Within ML-r2SCAN+rVV10, a-B0.81Y0.12Al0.07Ox (remark: a learned potential made the glass) is found to have a ΔE_form of -2.77 eV/atom.

amorphous silicon yttrium boron gallium oxynitride (Y/(Si+Y+B+Ga) = 0.2, B/(Si+Y+B+Ga) = 0.15, Ga/(Si+Y+B+Ga) = 0.08, N/(N+O) = 0.18) was studied in ML-r2SCAN+rVV10 (remark: a learned potential made the glass), where its ΔE_form equals -2.65 eV/atom.

a-B0.72N0.23C0.05 (mass density 3.087 g cm⁻³) was studied in ML-r2SCAN+rVV10 (remark: a learned potential made the glass), where its ΔE_form equals -0.18 eV/atom.

Within ML-r2SCAN+rVV10, amorphous Ge77Ti23 oxide (remark: a learned potential made the glass) is found to have a ΔE_form of -2.06 eV/atom.

a-La0.4Hf0.34Si0.26O1.8 was studied in ML-r2SCAN+rVV10 (remark: a learned potential made the glass), where its ΔE_form equals -3.58 eV/atom.

Within ML-r2SCAN+rVV10, amorphous hafnium phosphorus oxynitride (P/(Hf+P) = 0.08, N/(N+O) = 0.41) (remark: a learned potential made the glass) is found to have a ΔE_form of -2.80 eV/atom.

Within ML-r²SCAN, amorphous Co63B16Ni13Hf8 (remark: a learned potential made the glass) is found to have a ΔE_form of -0.04 eV/atom.

Within ML-r²SCAN, La0.77Ni0.23 metallic glass (remark: a learned potential made the glass) is found to have a ΔE_form of -0.10 eV/atom.